A fitted model's guesses for real and hypothetical materials (not calculations)

[ML-HSE06] hexagonal KMgP₃O₉ [P6̄c2], substitutional Cl impurity at the O site (Cl(O)) (remark: further charges may be stable): trap level Et − Ev (-/0) = 4.07 eV
[ML-DD-RSH-CAM] triclinic SrAg₂SiSe₃S [P1], S vacancy (V(S)) (remark: further charges may be stable): trap level Et − Ev (-/0) = 1.18 eV
[ML-HSE06] tetragonal NbO(AsO₄) [P4/n], substitutional Si impurity at the Nb site (Si(Nb)) (remark: further charges may be stable): trap level Et − Ev (-/0) = 1.70 eV
[ML-HSE06] monoclinic CaTe₂O₅ [P2₁/c], substitutional N impurity at the O site (N(O)) (remark: further charges may be stable): trap level Et − Ev (-/0) = 1.65 eV